Estimates for ideal, clean interfaces

{"compound": "LaZn(110) covered by V8N(100)", "method": "ML-estimated r2SCAN+rVV10", "interfacial work of separation [J m⁻²]": 3.11}
{"compound": "hexagonal BN(0001) covered by RuAl(110)", "method": "ML-estimated r2SCAN+rVV10", "remark": "this method failed a lab check: work of separation", "interfacial work of separation [J m⁻²]": 0.46}
{"compound": "ZnTe(111)B covered by MoC(10-10)", "method": "ML-estimated r2SCAN+rVV10", "remark": "this method failed a lab check: work of separation", "interfacial work of separation [J m⁻²]": 0.78}
{"compound": "CuAu(001) covered by Al(111)", "method": "ML-estimated r2SCAN+rVV10", "interfacial work of separation [J m⁻²]": 3.1}
{"compound": "HoTl(110) covered by CoB(210)", "method": "ML-estimated r2SCAN+rVV10", "interfacial work of separation [J m⁻²]": 2.97}
{"compound": "Co(0001) in contact with TiB(210)", "method": "ML-estimated r2SCAN+rVV10", "remark": "this method has passed no lab check, and failed one on pairs that react", "interfacial work of separation [J m⁻²]": 4.61}
{"compound": "I4/mcm W2B(001) on Pca21 Bi2MoO6(110)", "method": "ML-estimated r2SCAN+rVV10", "remark": "this method failed a lab check: work of separation", "interfacial work of separation [J m⁻²]": 2.56}
{"compound": "hexagonal MoS2(0001) covered by Ti2O(01-11)", "method": "ML-estimated r2SCAN+rVV10", "remark": "this method failed a lab check: work of separation", "interfacial work of separation [J m⁻²]": 1.49}
{"compound": "CaTiO3(100) covered by Si2N2O(110)", "method": "ML-estimated r2SCAN+rVV10", "interfacial work of separation [J m⁻²]": 1.45}
{"compound": "NdSe(100) covered by Ru2Si(001)", "method": "ML-estimated r2SCAN+rVV10", "interfacial work of separation [J m⁻²]": 2.34}
{"compound": "Y3TaO7(110) covered by TlSbTe2(0001)", "method": "ML-estimated r2SCAN+rVV10", "interfacial work of separation [J m⁻²]": 0.33}
{"compound": "Pd3B(001) covered by Y2C(10-14)", "method": "ML-estimated r2SCAN+rVV10", "interfacial work of separation [J m⁻²]": 2.98}
{"compound": "I4/mmm Dy2O2Te(101) on R-3m MgAl2Se4(0001)", "method": "ML-estimated r2SCAN+rVV10", "interfacial work of separation [J m⁻²]": 0.32}
{"compound": "Fd-3m PrMg2(110) on Fm-3m Rh(100)", "method": "ML-estimated r2SCAN+rVV10", "interfacial work of separation [J m⁻²]": 4.21}
{"compound": "La3TaO7(110) covered by RbYS2(0001)", "method": "ML-estimated r2SCAN+rVV10", "interfacial work of separation [J m⁻²]": 0.2}
{"compound": "K3As(0001) covered by Hf2Te(100)", "method": "ML-estimated r2SCAN+rVV10", "remark": "this method failed a lab check: work of separation", "interfacial work of separation [J m⁻²]": 0.96}
{"compound": "LiCoO2(10-14) covered by Cu(100)", "method": "ML-estimated r2SCAN+rVV10", "remark": "this method failed a lab check: work of separation", "interfacial work of separation [J m⁻²]": 1.6}
{"compound": "HfSiS(001) covered by RhTe(10-11)", "method": "ML-estimated r2SCAN+rVV10", "interfacial work of separation [J m⁻²]": 0.85}
{"compound": "Ti3InN(111) covered by YAg(111)", "method": "ML-estimated r2SCAN+rVV10", "interfacial work of separation [J m⁻²]": 2.51}
{"compound": "Im-3m K(100) on Fm-3m Au(110)", "method": "ML-estimated r2SCAN+rVV10", "interfacial work of separation [J m⁻²]": 1.53}
{"compound": "AlSb(110) covered by MgTe2O5(001)", "method": "ML-estimated r2SCAN+rVV10", "interfacial work of separation [J m⁻²]": 0.64}
{"compound": "MnAl(001) covered by ScTe(10-10)", "method": "ML-estimated r2SCAN+rVV10", "interfacial work of separation [J m⁻²]": 1.09}
{"compound": "HfMo2(111) covered by MgAg(111)", "method": "ML-estimated r2SCAN+rVV10", "interfacial work of separation [J m⁻²]": 3.16}
{"compound": "PtTe2(0001) covered by NbAu2(11-20)", "method": "ML-estimated r2SCAN+rVV10", "interfacial work of separation [J m⁻²]": 1.63}
{"compound": "Fm-3m SrS(100) on Pm-3m CsCl(110)", "method": "ML-estimated r2SCAN+rVV10", "interfacial work of separation [J m⁻²]": 0.28}
{"compound": "AgGaSe2(101) covered by TiRu(100)", "method": "ML-estimated r2SCAN+rVV10", "remark": "this method failed a lab check: work of separation", "interfacial work of separation [J m⁻²]": 2.64}
{"compound": "Na(111) covered by NiSb(10-11)", "method": "ML-estimated r2SCAN+rVV10", "interfacial work of separation [J m⁻²]": 1.35}
{"compound": "Ru(0001) in contact with VSi-ended V3Si(001)", "method": "ML-estimated r2SCAN+rVV10", "remark": "this method has passed no lab check, and failed one on pairs that react", "interfacial work of separation [J m⁻²]": 5.77}
{"compound": "RbLaO2(10-14) covered by Cu3NbS4(100)", "method": "ML-estimated r2SCAN+rVV10", "interfacial work of separation [J m⁻²]": 1.09}
{"compound": "AlNbO4(001) covered by ScSb(100)", "method": "ML-estimated r2SCAN+rVV10", "remark": "this method failed a lab check: work of separation", "interfacial work of separation [J m⁻²]": 0.52}
{"compound": "ZrSe3(001) covered by CuGaS2(101)", "method": "ML-estimated r2SCAN+rVV10", "interfacial work of separation [J m⁻²]": 0.31}
{"compound": "Sc2S3(001) covered by ScAl3(110)", "method": "ML-estimated r2SCAN+rVV10", "remark": "this method failed a lab check: work of separation", "interfacial work of separation [J m⁻²]": 1.21}